Predictions of a model fitted to DFT for possibly hypothetical materials (not calculations):

non-crystalline TiO2-doped SiO2 (22 mol% TiO2) by ML-r²SCAN (remark: a learned potential made the glass) => static relative permittivity 5.2
Cu2Al2Te3S (space group C2), interstitial H, in the growth that favours it most by ML-r²SCAN+rVV10 with HSE06 band edges (remark: further charges may be stable) => formation energy (EF = Eg/2) 1.3 eV
orthorhombic NpCsO4 (space group Cmmm, orthorhombic) by ML-r²SCAN => hole effective mass mp* 2.5 m_0
orthorhombic Mg3Cs2Te4 (space group Ibam, orthorhombic), Co-on-Mg substitution by ML-HSE (remark: further charges may be stable) => (+/0) donor level above the valence band 0.2 eV
In0.0625Al0.9375As0.25Sb0.75–AlSb heterointerface (substrate: GaSb(001)) by ML-HSE06 + spin-orbit coupling (remark: this method failed a lab check) => conduction band discontinuity ΔEc (positive if higher in AlSb) 0.1 eV
Cu2AgO3F6 (space group Aea2) by ML-r²SCAN+U => electron band mass 4 m_0
triclinic PrRbSiSe4 (space group P-1, triclinic) by ML-r²SCAN and r²SCAN+rVV10 => low-frequency dielectric constant 10
orthorhombic Pt2PdTa3Hf3 (space group Pmm2, orthorhombic) by ML-r²SCAN => bulk modulus 195 GPa
AlNi5 (space group Immm) by ML-r²SCAN => predicted electronic band gap 0.0 eV
interface between Cd(0001) and NaF(001) by ML-r²SCAN+rVV10 (remark: this method failed a lab check) => work of separation 0.3 J/m2
trigonal Ga3YLa2O9 (space group P3c1, trigonal), (0001) face by ML-r²SCAN => VBM depth below vacuum 5.8 eV
triclinic Se15H21NO2 (space group P-1, triclinic) by ML-r²SCAN+rVV10 => electron band mass 1.5 m_0
IrP2O5 (space group C2/c), (221) surface by an ML model of the study of adsorption in HSE06 (starting from r²SCAN's structures) => OH adsorption energy (HSE06) -0.1 eV
trigonal Fe3Cr2V2CsO16 (space group P-3, trigonal) by ML-r²SCAN+U and HSE06 => low-frequency dielectric constant 11
monoclinic C12H6KBr4O2S (space group P2_1/m, monoclinic), (10-1) face, from the bulk band edges by ML-HSE => VBM depth below vacuum 5.3 eV
monoclinic B18H16Se2 (space group P2_1/c, monoclinic) by ML-r²SCAN+rVV10 => electron band mass 3 m_0
PdSn4 deposited on BeTe(110) by ML-r²SCAN => γ_int 0.6 J/m2
Mn3Al on an Al2O3 substrate by ML-r²SCAN (remark: a learned potential made the glass) => unrelaxed work of adhesion 1.6 J/m2
rhombohedral BeIn2CaO6 (space group R3, rhombohedral) by ML-r²SCAN+U (remark: without LO-TO splitting) => top zone-centre optical mode 769 cm^-1
amorphous Sb23Ge40Te37 by ML-r²SCAN+rVV10 (remark: a learned potential made the glass) => Young's modulus E 32 GPa
hexagonal Ir6NiSi4 (space group P-6m2, hexagonal) by ML-GGA-PBEsol => ρ(300 K) 50 uOhm cm
triclinic Bi6Al2Te9Se3S12 (space group P-1, triclinic), O-on-S substitution, under the most favorable growth conditions for the defect by ML-r²SCAN with HSE06 band edges (remark: further charges may be stable) => formation energy (EF = Eg/2) 1.3 eV
hexagonal TaLiO2 (space group P6_3/mmc, hexagonal) by ML-r²SCAN => high-frequency dielectric constant ε∞ 7.5
HgZn3Se4 (space group P4mm) by ML-r²SCAN => predicted electronic band gap 1.0 eV